Predictions of a model fitted to DFT for real and hypothetical materials

When the (11-26) surface plane of rhombohedral ReSrF6 (space group R-3) is calculated with ML-r²SCAN, the ionization energy is 5.88 eV.

We ran ML-r²SCAN on amorphous Si74B19P7 oxide (remark: a learned potential made the glass) and found that its static dielectric constant is 3.74.

We ran ML-r2SCAN+rVV10 on glassy C29H36Sr35 (ρ = 1.793 g/cm³) (remark: a learned potential made the glass) and found that its formation energy is -0.49 eV/atom.

When the (11-22) surface plane of trigonal LiMgIn (space group P3m1) is calculated with ML-r²SCAN, the adsorption energy of CO by r2SCAN is -0.68 eV.

When monoclinic Lu(TeO3)F (space group P21/m) is calculated with ML-r²SCAN, the electron effective mass is 1.30 electron masses.

When the (10-17) surface plane of rhombohedral NaLaS2 (space group R-3m) is calculated with ML-r²SCAN, the surface energy is 0.49 J/m².

When the (100) surface plane of orthorhombic Na2CuAs (space group Cmcm) is calculated with an ML model of the study of adsorption in HSE06 (starting from r2SCAN's structures), the adsorption energy of CO by HSE06 is -0.15 eV.

We ran ML-r2SCAN+rVV10 on glassy La0.74Zr0.26O1.63 (remark: a learned potential made the glass) and found that its density is 6.05 g/cm³.

We ran ML-r²SCAN on cubic YHg2Cd (space group Fm-3m) and found that its phonon-limited resistivity at 300 K is 14.2 μΩ cm.

We ran ML-r2SCAN+rVV10 with HSE06 band edges on monolayer PtS2 on a Nb(100) electrode (remark: this method failed a lab check) and found that its electron barrier is 2.01 eV.

When the (110) surface plane of cubic NbV6Ge (space group Pm-3) is calculated with ML-r²SCAN, the surface energy is 2.69 J/m².

We ran ML-r2SCAN with HSE06 band edges on the SiGe(110)–ScGa3 interface (remark: this method failed a lab check) and found that its electron barrier is 0.60 eV.

We ran an ML model of the study of adsorption in HSE06+D4 (starting from r2SCAN+rVV10's structures) on the (116) surface plane of tetragonal CuScSiS4 (space group I-4) and found that its adsorption energy of H by HSE06+D4 is 0.41 eV.

We ran ML-r2SCAN+rVV10 on amorphous Si81Al19 oxynitride with 39% N (remark: a learned potential made the glass) and found that its Young's modulus is 147 GPa.

When tin in aluminum at 550 K is calculated with ML-r²SCAN, the free energy of segregation to grain boundaries is -0.67 eV.

When a neutral Ga vacancy in tetragonal Ca4Ga2N (space group I41/amd) (under gallium-rich conditions) is calculated with ML-r²SCAN, the formation energy is 1.96 eV.

We ran ML-r²SCAN on the (20-1) surface plane of monoclinic ZrGe3O8 (space group P2/m) and found that its ionization energy is 8.08 eV.

When trigonal Hf4Zn3Cu6Pt3Pb2O22 (space group P-3) is calculated with ML-r²SCAN, the electron effective mass is 1.63 electron masses.

We ran ML-r2SCAN+rVV10 on cubic VN(100)/cubic TiRu(111) (remark: this method failed a lab check) and found that its work of separation is 3.54 J/m².

We ran ML-r2SCAN with HSE06's shift on glassy Ag26Se48Zr26 (remark: a learned potential made the glass; this method failed a lab check) and found that its estimated Tauc gap is 1.83 eV.

When an Er-on-Sr substitution in orthorhombic Sr2PO3N (space group Pnma) (growth conditions giving the lowest defect formation energy) is calculated with ML-r2SCAN with HSE06 band edges (remark: further charges may be stable), the formation energy with Fermi level in mid gap is 0.87 eV.

When orthorhombic Zr(SO4)2 (space group Pnma) is calculated with ML-r2SCAN+rVV10, the electron effective mass is 1.77 electron masses.

When monoclinic HfP3N6 (space group C2) is calculated with ML-r2SCAN+rVV10, the estimated band gap is 0.42 eV.

We ran ML-r2SCAN+rVV10 with HSE06 band edges on Fm-3m NaBr(100) on C2/m MnPSe3(001) and found that its valence offset (film less substrate) is -0.76 eV.

When the (001) surface plane of orthorhombic Ta2Nb4PtGe (space group Pmmm) is calculated with ML-r²SCAN, the work function is 4.18 eV.

We ran ML-r²SCAN on tetragonal Sn3Pb2O6F4 (space group I4/m) and found that its hole mass is 2.44 m_e.

When trigonal Sr2BiGaO6 (space group P31m) is calculated with ML-r²SCAN, the electron effective mass is 0.29 electron masses.

We ran ML-r²SCAN on monoclinic Ti4FeNiC2N2 (space group Pm) and found that its formation energy is -1.08 eV per atom.

We ran ML-HSE06 + SOC on a Ga0.5Al0.5Sb/Al0.5625Ga0.4375As0.125Sb0.875 heterostructure, (001) orientation, at the in-plane lattice constant of In0.25Ga0.75As (remark: this method failed a lab check) and found that its hole barrier from the first layer into the second is 0.14 eV.

We ran ML-r2SCAN+rVV10 on Na3Mn4Te6 (space group C2/m) and found that its bulk modulus is 24.8 GPa.

We ran ML-HSE06 on orthorhombic KTiON (space group Ccce) and found that its estimated band gap is 2.91 eV.

When amorphous B54H46 at 1.868 g/cm³ is calculated with ML-r2SCAN+rVV10 (remark: a learned potential made the glass), the formation energy is 0.06 eV/atom.